Predictions of a model fitted to DFT for real and hypothetical materials (not first-principles results).

With ML-HSE, we obtain for Cs8K7Rb6Al3Sb10 [Imm2] a refractive index (RI) of 2.45.
With ML-HSE, we obtain for barium iodide (BaI2) [P21/c] a refractive index (RI) of 1.95.
Calculations on K3BAs2 [C2/c] with ML-r2SCAN and r2SCAN+rVV10 yield a refractive index (RI) of 2.10.
With ML-r²SCAN, we obtain for V2ZnBa2S8 [P21/c] a refractive index (RI) of 2.42.
With ML-HSE, we obtain for RaAl2O4 [Cmc21] a refractive index (RI) of 1.70.
Calculations on Cs3Ra2H7 [I4/mmm] with ML-r2SCAN, of the electrons alone, at long wavelengths yield a refractive index (RI) of 1.82.
Calculations on AsPSe3 [P21/c] with ML-r2SCAN and r2SCAN+rVV10 yield a refractive index (RI) of 2.76.
Calculations on FeB4O7 [P21/m] with ML-r2SCAN+U and HSE06 yield a refractive index (RI) of 1.78.
With ML-r²SCAN, we obtain for RaZnCaF6 [P312] a refractive index (RI) of 1.461.
With ML-PBEsol+U, of the electrons alone, at long wavelengths, we obtain for Nb16O31 [Cm] a refractive index (RI) of 3.12.
Calculations on Ba2Nb2O7 [Cmcm] with ML-r2SCAN, of the electrons alone, at long wavelengths yield a refractive index (RI) of 2.14.
Calculations on Hf2TeO6 [P21/c] with ML-r2SCAN and r2SCAN+rVV10 yield a refractive index (RI) of 2.17.
With ML-r2SCANh, of the electrons alone, at long wavelengths, we obtain for RuZrBi2O7 [P41] a refractive index (RI) of 2.60.
With ML-r²SCAN, we obtain for Y6Te2SeO6 [F-43m] a refractive index (RI) of 2.44.
With ML-r2SCAN+U and HSE06, we obtain for MgVZn4As2O11 [P4mm] a refractive index (RI) of 1.83.
Calculations on ErSb3Te6 [Cm] with ML-r2SCAN and r2SCAN+rVV10 yield a refractive index (RI) of 4.62.
With ML-r²SCAN, we obtain for V6Ca8Ra3S2O32 [Cm] a refractive index (RI) of 1.81.
Calculations on ZnSrTeO5 [C2/c] with ML-r²SCAN yield a refractive index (RI) of 1.90.
With ML-HSE, we obtain for InScSr3TeO9 [P63mc] a refractive index (RI) of 1.88.
With ML-r²SCAN, we obtain for CuZn2PSe4 [I-42m] a refractive index (RI) of 2.99.
Calculations on actinium nitride (AcN) [Fm-3m] with ML-HSE yield a refractive index (RI) of 2.97.
Calculations on RhMg6Gd2LaO12 [R-3c] with ML-r2SCAN and HSE06 yield a refractive index (RI) of 1.96.
Calculations on C9H8N2 [Pc] with ML-HSE yield a refractive index (RI) of 1.77.
With ML-HSE, we obtain for SmFrTe2 [Cmcm] a refractive index (RI) of 2.38.